Calculated results with some random noise added

At the approximate HSE06 level, Mg occupying one Hf site and W on the Hf sublattice on neighbouring sites in HfZrO4 (Pc) (an ordered alloy) (remark: the host may rearrange around Mg_Hf–W_Hf(+2)) shows an energy of the +2/+1 transition above the valence band top of 0.52 eV.

At the approximate HSE06 level, a S_O substitution beside Fe replacing a Ga atom in β-Ga2O3 (C2/m) (remark: Fe_Ga–S_O(+4) may not be converged; S_O(+4) may not be converged; the host may rearrange around S_O(+4)) shows a pair binding energy at total charge +4 of -0.11 eV.

According to approximate HSE06, a single C atom replacing O next to the Zr_Al substitutional defect in α-Al2O3 (remark: C_O–Zr_Al(+7) has rearranged away from the named sites; C_O–Zr_Al(+7) may not be converged; C_O–Zr_Al(+5) may not be converged; the host may rearrange around C_O–Zr_Al(+5); the host may rearrange around C_O–Zr_Al(+7)) has a +7/+5 ionization level above the VBM of 0.59 eV.

At the approximate HSE06 level, a Mg atom occupying a Hf site paired with interstitial Li in monoclinic HfO2 (remark: the host may rearrange around Mg_Hf–Li_i(+1)) shows a pair binding energy at total charge +1 of 0.65 eV.